1. CsBaCaH3S in P4/nmm: ML-r²SCAN CBM effective mass 0.6 m_e
2. Li7MgSi8O7N9 in P1: ML-r2SCAN+rVV10, without spin-orbit coupling, over all directions CBM effective mass 0.6 m_e
3. silver bismuth tin sulfide (AgBiSnS3) in P3m1: ML-r²SCAN CBM effective mass 0.3 m_e
4. C9H16DyBaO9 in P-1: ML-r2SCAN+rVV10 CBM effective mass 7 m_e
5. LiSrBrCl2 in P4/mbm: ML-r2SCAN+rVV10 CBM effective mass 0.5 m_e
6. CaBTe3 in P2_1/c: ML-r2SCAN+rVV10 CBM effective mass 0.7 m_e
7. potassium copper arsenide (K5CuAs2) in P6_3/mmc: ML-r2SCAN+rVV10 CBM effective mass 0.24 m_e
8. Al2Tl2SnSe3S3 in P-1: ML-r2SCAN+rVV10 CBM effective mass 0.8 m_e
9. K4VZnPO8 in Cm: ML-r²SCAN CBM effective mass 10 m_e
10. C16H12FeN2S in P-1: ML-r2SCAN+rVV10 CBM effective mass 8 m_e
11. Te7H12P2O6 in P2_1: ML-r2SCAN+rVV10 CBM effective mass 1.4 m_e
12. rubidium barium cadmium arsenide (Rb2BaCdAs2) in Pmc2_1: ML-r2SCAN+rVV10 CBM effective mass 0.13 m_e
13. MgCaMnSe3 in Pnma: ML-r2SCAN+rVV10 CBM effective mass 1.1 m_e
14. lead hafnium zirconium oxide (Pb5Hf4ZrO15) in Pnma: ML-r²SCAN CBM effective mass 0.4 m_e
15. thallium rubidium manganese bromide (TlRbMnBr4) in P2_1/m: ML-r2SCAN+U+rVV10 CBM effective mass 0.9 m_e
16. zinc gallium tin fluoride (ZnGaSnF9) in Pbca: ML-r²SCAN CBM effective mass 0.6 m_e